Surrogate-model predictions

ML-estimated HSE06 predicts that the C–F complex (C(i)–F(C)) in C [#227] (remark: shallow levels aren't counted) has an acceptor ionization energy (-1/0) of 3.57 eV.
estimated HSE06 gives the Mn–Be complex (Mn(i)–Be(Ti)) in tetragonal SrTiO3 (remark: shallow levels aren't counted) a transition level ε(-2/-1) measured from the VBM of 2.94 eV.
ML-HSE06 gives the Li–P complex (Li(i)–P(Ga)) in CuAu-type In0.5Ga0.5As (ordered alloy structure) (remark: shallow levels aren't counted) a transition level ε(+1/+3) measured from the VBM of 0.04 eV.
surrogate HSE06 gives the vacancy–Cl complex (V(Si)–Cl(O)) in sinoite (Si2N2O) (remark: shallow levels aren't counted) an acceptor ionization energy (-1/0) of 2.59 eV.
surrogate HSE06 gives interstitial F next to interstitial Mn in alpha-quartz GeO2 [P3121] (remark: shallow levels aren't counted) a transition level ε(+1/+2) measured from the VBM of 0.31 eV.
surrogate HSE06 gives the B–As complex (B(Si)–As(O)) in alpha-quartz SiO2 [#154] (remark: shallow levels aren't counted) an acceptor ionization energy (-1/0) of 4.65 eV.
estimated HSE06 predicts that the Hf–N complex (Hf(i)–N(O)) in baddeleyite-type HfO2 (remark: shallow levels aren't counted) has a transition level ε(+3/+5) measured from the VBM of 0.68 eV.
ML-predicted HSE06 gives the Fe–F complex (Fe(i)–F(O)) in monoclinic ZrO2 (remark: shallow levels aren't counted) a transition level ε(+1/+2) measured from the VBM of 3.41 eV.
ML-HSE06 predicts that the O–vacancy complex (O(i)–V(Ga)) in monoclinic Ga2O3 (remark: shallow levels aren't counted) has a transition level ε(-3/-2) measured from the VBM of 2.91 eV.
ML-estimated HSE06 gives the Mn–Ga complex (Mn(i)–Ga(As)) in gallium arsenide GaAs (remark: shallow levels aren't counted) a transition level ε(0/+1) measured from the VBM of 0.31 eV.
surrogate HSE06 gives the N–F complex (N(i)–F(As)) in zinc blende BAs (remark: shallow levels aren't counted) a transition level ε(0/+1) measured from the VBM of 0.84 eV.
ML-HSE06 gives interstitial C next to interstitial Li in 4H-SiC [P63mc] (remark: shallow levels aren't counted) a transition level ε(0/+1) measured from the VBM of 1.64 eV.
ML-estimated HSE06 predicts that the Be–F complex (Be(i)–F(O)) in zinc oxide ZnO (remark: shallow levels aren't counted) has a transition level ε(+1/+3) measured from the VBM of 2.22 eV.
surrogate HSE06 gives the La–Fe complex (La(Al)–Fe(Al)) in α-Al2O3 [#167] (remark: shallow levels aren't counted) a transition level ε(+1/+2) measured from the VBM of 0.59 eV.
ML-estimated HSE06 predicts that the Ba–Al complex (Ba(In)–Al(In)) in c-In2O3 (remark: shallow levels aren't counted) has an acceptor ionization energy (-1/0) of 1.13 eV.
surrogate HSE06 gives Sc on Be's site next to interstitial O in wurtzite BeO [P63mc] (remark: shallow levels aren't counted) a transition level ε(-1/+1) measured from the VBM of 4.2 eV.